Surrogate-model predictions

With surrogate r2SCAN+rVV10, we obtain for CdF₂(111)/hexagonal MoS₂(0001) a work of interfacial separation of 0.27 J/m^2.
Calculations on YSi(010)/Sn(101) with surrogate r2SCAN+rVV10 yield a work of interfacial separation of 1.67 J/m^2.
With surrogate r2SCAN+rVV10, we obtain for MoB₂(101̄4)/In(110) a work of interfacial separation of 1.88 J/m^2.
Calculations on TaRu(101)/Ti₃Ge(110) with surrogate r2SCAN+rVV10 yield a work of interfacial separation of 3.66 J/m^2.
Calculations on CaMg₂Sb₂(0001)/cubic CdS(110) with surrogate r2SCAN+rVV10 yield a work of interfacial separation of 0.86 J/m^2.
Calculations on Ag(111)/NdZn(100) with surrogate r2SCAN+rVV10 yield a work of interfacial separation of 2.1 J/m^2.
With surrogate r2SCAN+rVV10, we obtain for Hf₃Ge₂(110)/MgB₂(101̄1) a work of interfacial separation of 3.08 J/m^2.
Calculations on SrAg₅(0001)/LiCoO₂(0001) with surrogate r2SCAN+rVV10 (remark: this method failed a lab check: work of separation) yield a work of interfacial separation of 1.24 J/m^2.
Calculations on LaSe(100)/Ta₂AlC(0001) with surrogate r2SCAN+rVV10 yield a work of interfacial separation of 2.05 J/m^2.
Calculations on Pnma PtGe(001) on I4/mmm Y2BiO2(103) with surrogate r2SCAN+rVV10 yield a work of interfacial separation of 1.33 J/m^2.
Calculations on a Ni(001) coating on Ti-terminated Ti₂SC(0001) with surrogate r2SCAN+rVV10 (remark: this method has passed no lab check, and failed one on pairs that react) yield a work of separation (WoS) of 5.14 J/m^2.
With surrogate r2SCAN+rVV10, we obtain for NiO(100)/LiI(110) a work of interfacial separation of 0.37 J/m^2.
Calculations on TbMg(111)/TcP₃(100) with surrogate r2SCAN+rVV10 (remark: this method failed a lab check: work of separation) yield a work of interfacial separation of 2.92 J/m^2.
Calculations on HfTe₃(001)/Co₂AlSi₂(011̄1) with surrogate r2SCAN+rVV10 yield a work of interfacial separation of 0.95 J/m^2.
With surrogate r2SCAN+rVV10, we obtain for an Y(0001) coating on B-terminated Mo₂B(001) (remark: this method has passed no lab check, and failed one on pairs that react) a work of separation (WoS) of 3.55 J/m^2.
With surrogate r2SCAN+rVV10, we obtain for Mo₂N(100)/Cr₅B₃(112) a work of interfacial separation of 4.3 J/m^2.
With surrogate r2SCAN+rVV10, we obtain for NaH(100)/monoclinic BiVO₄(010) a work of interfacial separation of 0.64 J/m^2.
With surrogate r2SCAN+rVV10, we obtain for NbTe₄(110)/LaN(100) (remark: this method failed a lab check: work of separation) a work of interfacial separation of 0.78 J/m^2.
Calculations on NdPdBi(100)/Zn₃Mo₂O₉(102̄) with surrogate r2SCAN+rVV10 yield a work of interfacial separation of 1.19 J/m^2.
With surrogate r2SCAN+rVV10, we obtain for InN(101̄0)/BeSe(110) a work of interfacial separation of 1.12 J/m^2.
With surrogate r2SCAN+rVV10, we obtain for Fm-3m TiC(100) on P-4m2 InGaAs2(001) [zincblende (100)] (remark: this method failed a lab check: work of separation) a work of interfacial separation of 1.03 J/m^2.
Calculations on KBr(100)/CdCl₂(0001) with surrogate r2SCAN+rVV10 yield a work of interfacial separation of 0.17 J/m^2.
With surrogate r2SCAN+rVV10, we obtain for Nb₃Sn(111)/Nb₃Au(111) a work of interfacial separation of 4.49 J/m^2.
Calculations on an Au(001) coating on ZrC(110) with surrogate r2SCAN+rVV10 (remark: this method has passed no lab check, and failed one on pairs that react) yield a work of separation (WoS) of 3.03 J/m^2.
Calculations on Co₂B(110)/BaNb₇O₉(001) with surrogate r2SCAN+rVV10 yield a work of interfacial separation of 1.91 J/m^2.
Calculations on Sn(100) on RuO2(110) (rutile structure) with surrogate r2SCAN+rVV10 (remark: this method has passed no lab check, and failed one on pairs that react) yield a work of separation (WoS) of 1.68 J/m^2.
With surrogate r2SCAN+rVV10, we obtain for Ag(100)/CuGaSe₂(103) (remark: this method failed a lab check: work of separation) a work of interfacial separation of 1.12 J/m^2.
Calculations on Cmc21 Sr2Nb2O7(010) on C2/c Ba2ZnO3(001) with surrogate r2SCAN+rVV10 yield a work of interfacial separation of 0.71 J/m^2.
Calculations on PtF₄(010)/SrAl₄O₇(100) with surrogate r2SCAN+rVV10 yield a work of interfacial separation of 1.16 J/m^2.
Calculations on Ta₆S(100)/YGe(001) with surrogate r2SCAN+rVV10 yield a work of interfacial separation of 2.25 J/m^2.
Calculations on YAg(110)/Mo₃Te₄(011̄2) with surrogate r2SCAN+rVV10 yield a work of interfacial separation of 1.57 J/m^2.
Calculations on BiOF(001)/NdN(100) with surrogate r2SCAN+rVV10 yield a work of interfacial separation of 1.3 J/m^2.